Estimates, from a fitted model

Columns: ML-estimated enthalpy of formation from the elements [eV/atom]; ML-estimated room-temperature thermal conductivity [W/(m K)]; ML-estimated indentation hardness [gigapascals]
VPbF7 is -2.65 1.03 1.97
potassium silicide K5Si7 is -0.14 2.04 2.27
SrSiCl6 is -1.99 0.93 1.09
BrF3Si is -2.75 1.66 1.70
intermetallic Pd3Rh5 is 0.01 108 1.05
GePdSe2Te3Tl2 is -0.29 0.53 1.08
F6FeRb2 is -2.68 1.31 1.79
Cl6HoSb is -1.73 0.60 0.85
CoGe2Nd8O21Pb2 is -2.84 1.64 6.5
praseodymium rhodium sulfide PrRhS3 is -1.45 2.35 4.50
calcium lanthanum oxide CaLa2O4 is -3.57 2.35 5.6
barium phosphide Ba3P2 is -1.18 0.98 2.05
AsITe is -0.11 1.28 1.02
scandium phosphide Sc3P2 is -1.44 6.4 7.3
silver holmium fluoride AgHoF4 is -3.27 1.41 2.04
europium sulfide Eu2S3 is -2.18 1.92 2.93